Estimates from a network trained on simulations for materials that may not exist:

crystal, space group, system, theory, remark, result
CaPdMg2Al, #119, -, ML-DFT (r2SCAN), -, reflectance (λ = 450 nm) 60.6 %
Cs3RbTe, Pm-3m, -, ML-r2SCAN+rVV10, -, real part of the dielectric function at 633 nm 0.9
CsRb3Cd4P4, R-3m, -, ML-r2SCAN+rVV10, -, effective mass of conduction electrons within the a–b plane 0.125 m_e
Ca2Ir3ZnSi4, #115, -, ML-DFT (r2SCAN), -, "minimum principal-axis bare plasma energy ħω_p,min 2.86 eV"
ThRh3Au2, #164, -, ML-DFT (r2SCAN), -, elastic stiffness C44 44.4 GPa
Cs3Bi2Cu3S6, #12, -, ML-hybrid DFT (HSE06), -, predicted minimum direct energy gap 1.65 eV
Sc3O4Cl, #15, -, ML-hybrid DFT (HSE06), -, reflectivity below the band gap 0.096
Fr4MnBr6, #167, -, ML-r2SCAN+U+rVV10, -, width of the largest phonon bandgap 13 1/cm
Ti2FeRu5B2, #127, -, ML-DFT (r2SCAN), -, daylight transmittance of a 10 nm film 12.8 %
niobium trisulfide (NbS3), #2, "Sb_S center, in the growth that favours it most", ML-r2SCAN+rVV10 with HSE06 band edges, further charges may be stable, defect formation energy of the +2 charge state for EF at the valence band edge 0.70 eV
Ca8Pd3Ag2, #65, -, ML-DFT (r2SCAN), -, reflectance (λ = 450 nm) 52.2 %
Tl2CaCdBr6, P4mm, -, ML-r2SCAN+rVV10 shifted to the HSE06 gap, -, n∞ 1.99
Nb3SiSe3, #176, -, ML-DFT (r2SCAN), -, ⟨ε2^inter⟩ (800–2500 nm) 17.0
LiBaAsO3, P21/c, -, ML-DFT (r2SCAN), -, Fröhlich polaron coupling constant for holes 6.0
La2Fe4At5O, #63, -, ML-r2SCAN+U, -, elastic stiffness C33 57 GPa
Mg12NiIr, #176, -, ML-DFT (r2SCAN), -, E(lowest non-FM order) − E(FM) 1 meV per magnetic atom
SnGeO3, #51, -, ML-r2SCAN+U, -, glass limit of κ_lat 0.86 W/(m K)
LiSn2P3, #36, -, ML-DFT (r2SCAN), -, Fröhlich polaron coupling constant for holes 0.35
Y3Zn5, #62, -, ML-DFT (r2SCAN), -, root-mean-square Fermi velocity 2.83 ×10⁵ m/s
Sr6In24Ag9Sn10Ru3, #143, -, ML-DFT (r2SCAN), -, opaque-surface solar absorptance α_sol 33.5 %
Y5Ta3Nb2Te10O10, P-1, -, ML-r2SCAN+rVV10, -, density-of-states mass of conduction electrons 1.77 m_e
NiNb2Rh9, #123, -, ML-DFT (r2SCAN), -, ρ 11.6 g/cm3
PdMgAuAl2, #129, -, ML-DFT (r2SCAN), -, width of the hyperbolic frequency range 0.000 eV
Ba3RaO4, #65, -, ML-DFT (r2SCAN), -, glass limit of κ_lat 0.644 W/(m K)